Learned estimates of DFT results for materials that may not exist (not first-principles results).

Cs2KAlCl6 [Fm-3m]; ML-HSE06; estimated band gap 6.19 eV
(110) intermetallic VWIr2 surface [Cmmm]; ML-RPBE; Ead of H using RPBE -0.57 eV
amorphous Hf45La28Zr27 oxynitride with 76% N; ML-r²SCAN (remark: a learned potential made the glass); DC dielectric constant 27.0
francium lutetium silver fluoride Fr2LuAgF6 [Fm-3m], (110) surface plane; ML-r²SCAN; specific surface energy 0.39 J/m²
hexagonal MoTe2 (0001)/cubic InP (110) heterojunction; ML-r2SCAN+rVV10 with HSE06 band edges; barrier height for holes going from the film to the substrate 0.30 eV
cubic PtP2 (110)/cubic Co3O4 (100) heterojunction; ML-r2SCAN+rVV10 with HSE06 band edges; barrier height for holes going from the film to the substrate 1.01 eV
Cr2SiO4 [Fd-3m], Cr migration by the vacancy mechanism, charge: 2, path: the easiest; ML-r2SCAN+U on a learned potential's paths; barrier height for migration 1.55 eV
ZrZn2/β-Ga2O3 (100) interface; ML-r²SCAN; interfacial energy -1.79 J/m²
Mg3PO4 [I4_132]; ML-r2SCAN+U; K0 118 GPa
MnInGe [Fddd], In and Ge on each other's sites, charge: 0; ML-r²SCAN; total energy change on exchanging the positions of two nearby atoms 0.29 eV
In0.4375Al0.5Ga0.0625P/AlAs, coherently strained to (110)-oriented In0.3125Al0.6875P; ML-HSE06 + SOC (remark: this method failed a lab check); barrier height for holes going from the first layer to the second layer -0.25 eV
a-Hf0.72Zr0.28OxNy (N/(N+O) = 0.5); ML-r2SCAN with HSE06's shift (remark: a learned potential made the glass; this method failed a lab check); estimated optical band gap (Tauc) 3.10 eV